According to ML-HSE06 + SOC, Ga0.875In0.125As/In0.0625Al0.8125Ga0.125As grown on GaAs(001) (remark: this method failed a lab check) has a VBO (In0.125Ga0.875As relative to In0.0625Al0.8125Ga0.125As) of 0.49 eV.

At the ML-HSE06 + SOC level, AlSb/Al0.3125In0.6875As grown on In0.8125Al0.1875As(001) (remark: this method failed a lab check) shows a VBO (AlSb relative to In0.6875Al0.3125As) of 0.46 eV.

According to ML-HSE06 + SOC, GaSb0.75P0.25/AlSb0.8125As0.1875 grown on GaSb(110) (remark: this method failed a lab check) has a VBO (GaP0.25Sb0.75 relative to AlAs0.1875Sb0.8125) of 0.44 eV.

At the ML-HSE06 + SOC level, Zn0.625Mg0.375S0.875Te0.125/Hg0.3125Zn0.6875Se on InP(110) (remark: this method failed a lab check) shows a VBO (Zn0.625Mg0.375S0.875Te0.125 relative to Hg0.3125Zn0.6875Se) of -0.30 eV.